Estimated by a model fitted to DFT

surrogate r2SCAN+rVV10 run on cubic Laves phase NdMg2(110)/trigonal MgCl2(0001) (remark: this method failed a lab check: work of separation) finished: work of separation = 0.24 J/m²
surrogate r2SCAN+rVV10 run on tetragonal TiSb2(101)/tetragonal Hf2Ge(112) finished: work of separation = 2.54 J/m²
surrogate r2SCAN+rVV10 run on orthorhombic Ag3Sn(100)/cubic YPt3(111) finished: work of separation = 2.65 J/m²
surrogate r2SCAN+rVV10 run on cubic BP(110)/orthorhombic RuSb2(101) finished: work of separation = 1.52 J/m²
surrogate r2SCAN+rVV10 run on cubic LaPb3(110)/orthorhombic Cu2SnTe3(010) finished: work of separation = 1.05 J/m²
surrogate r2SCAN+rVV10 run on Fm-3m YP(100) on I4122 CdAs2(100) (remark: this method failed a lab check: work of separation) finished: work of separation = 0.82 J/m²
surrogate r2SCAN+rVV10 run on P63/m Nb3Te4(10-10) on Pnma IrGe(001) finished: work of separation = 1.72 J/m²
surrogate r2SCAN+rVV10 run on cubic ThN(111)/A15 Cr3Si(100) finished: work of separation = 3.79 J/m²
surrogate r2SCAN+rVV10 run on L12 TmIn3(100)/hexagonal Pm(0001) finished: work of separation = 2.35 J/m²
surrogate r2SCAN+rVV10 run on cubic ZnS(111)A/cubic Cs2SnCl6(111) finished: work of separation = 0.38 J/m²
surrogate r2SCAN+rVV10 run on monoclinic InTaO4(110)/monoclinic ScTaO4(110) finished: work of separation = 2.97 J/m²
surrogate r2SCAN+rVV10 run on hexagonal ZrNi3(10-10)/tetragonal BaO2(110) (remark: this method failed a lab check: work of separation) finished: work of separation = 2.67 J/m²
surrogate r2SCAN+rVV10 run on Pm-3m HoRh(111) on Im-3m Na(110) finished: work of separation = 1.27 J/m²
surrogate r2SCAN+rVV10 run on full-Heusler Co2MnAl(111)/orthorhombic Ru5Si3(010) finished: work of separation = 4.78 J/m²
surrogate r2SCAN+rVV10 run on Ag(111) bonded to corundum-structured In2O3(0001) (remark: this method failed a lab check: a work of adhesion's change between two substrates) finished: work of separation = 1.21 J/m²
surrogate r2SCAN+rVV10 run on cubic FeCo(110)/orthorhombic YSi(111) finished: work of separation = 2.99 J/m²
surrogate r2SCAN+rVV10 run on rutile-type IrO2(100)/MgCu2-type HfMo2(110) finished: work of separation = 5.47 J/m²
surrogate r2SCAN+rVV10 run on P213 RhSi(110) on R-3m KNdTe2(10-14) (remark: this method failed a lab check: work of separation) finished: work of separation = 0.9 J/m²
surrogate r2SCAN+rVV10 run on Pmmn Cu3Al(100) on P63/mmc Hf(0001) finished: work of separation = 3.84 J/m²
surrogate r2SCAN+rVV10 run on Cmcm KCuO2(010) on P-3m1 SrZn2As2(10-11) finished: work of separation = 0.3 J/m²
surrogate r2SCAN+rVV10 run on trigonal Sb2Te(0001)/trigonal BaMg2P2(0001) (remark: this method failed a lab check: work of separation) finished: work of separation = 0.58 J/m²
surrogate r2SCAN+rVV10 run on cubic LaCd(111)/body-centered cubic Li(110) finished: work of separation = 1.33 J/m²
surrogate r2SCAN+rVV10 run on B2 HoHg(110)/trigonal Sb2Te(0001) finished: work of separation = 1.5 J/m²
surrogate r2SCAN+rVV10 run on tetragonal Co2B(101)/TaN(10-10) (P-6m2) finished: work of separation = 2.24 J/m²